Rough figures, taken from calculations and perturbed at random

formula, symmetry, system, method, remark, result
monoclinic zirconia, P21/c, complex of a Si substitutional on Zr and a Sr substitutional on Zr, approximate DFT-HSE06, the host may rearrange around Si_Zr–Sr_Zr(0); the host may rearrange around Sr_Zr(0), binding energy (positive if they attract) (Si_Zr(0) + Sr_Zr(0) → Si_Zr–Sr_Zr(0)) 1.74 eV
rutile SnO2, P42/mnm, F on O's site next to a vacancy of O, approximate DFT-HSE06, -, binding energy (positive if they attract) (F_O(+1) + v_O(0) → F_O–v_O(+1)) 0.65 eV
alpha-alumina, R-3c, complex of a Ge substitutional on Al and a La substitutional on Al, approximate DFT-HSE06, -, binding energy (positive if they attract) (Ge_Al(+1) + La_Al(+1) → Ge_Al–La_Al(+2)) 0.31 eV
ordered zinc-blende In0.5Ga0.5As, P-4m2, "H_i migration, singly positive", approximate DFT-r2SCAN, -, migration barrier (along [0 1 0]) 0.45 eV
monoclinic HfO2, P21/c, C on O's site next to F on O's site, approximate DFT-HSE06, at or just beyond a band edge in HSE06, transition level above valence band (-1/-2) 6.32 eV
sinoite (disilicon dinitride oxide), -, complex of a B substitutional on Si and a N-on-O antisite, approximate DFT-HSE06, -, binding energy (positive if they attract) (B_Si(0) + N_O(+1) → B_Si–N_O(+1)) 1.8 eV
zinc oxide (ZnO), -, complex of an In substitutional on Zn and an In substitutional on Zn, approximate DFT-HSE06, -, binding energy (positive if they attract) (Fermi level at the valence band's top) -0.82 eV
silicon (Si), -, C–vacancy pair, approximate DFT-HSE06, -, binding energy (positive if they attract) (C_Si(0) + v_Si(-1) → C_Si–v_Si(-1)) 0.77 eV
gallium nitride (GaN), -, complex of a B substitutional on Ga and a Mn substitutional on Ga, approximate DFT-HSE06, -, transition level above valence band (+2/+1) 0.53 eV
indium phosphide (InP), -, complex of a Mg substitutional on In and a P-on-In antisite, approximate DFT-HSE06, -, binding energy (positive if they attract) (between neutral defects) 1.47 eV
monoclinic ordered Hf0.5Zr0.5O2, Pc, "complex of an Al substitutional on Hf and a Ta substitutional on Hf, an ordered alloy", approximate DFT-HSE06, -, binding energy (positive if they attract) (between neutral defects) 4.4 eV
zircon-type ZrSiO4, -, complex of a F substitutional on O and a La substitutional on Zr, approximate DFT-HSE06, F_O–La_Zr(-2) has rearranged away from the named sites; the host may rearrange around F_O–La_Zr(-2); the host may rearrange around F_O(-1), binding energy (positive if they attract) (F_O(-1) + La_Zr(-1) → F_O–La_Zr(-2)) 0 eV
magnesium oxide (MgO), -, complex of a Ti substitutional on Mg and a H interstitial, approximate DFT-HSE06, -, transition level above valence band (0/-1) 5.75 eV
low quartz (silica), -, complex of a C substitutional on O and a Li interstitial, approximate DFT-HSE06, the host may rearrange around C_O–Li_i(+3); C_O–Li_i(+3) may not be converged; C_O–Li_i(+1) is lower with its parts further apart, transition level above valence band (+3/+1) 1.51 eV
YOF, R-3m, "Zn migration by the interstitial mechanism, rhombohedral, charge 0", approximate DFT-HSE06, -, migration barrier (within the (0 0 1) plane) 0.79 eV
monoclinic IGZO (InGaZnO4), P2/m, "vacant Ga site, an ordered alloy", approximate DFT-HSE06, the host may rearrange around v_Ga(0); v_Ga can rearrange into a lower defect, transition level above valence band (0/-3) 1.81 eV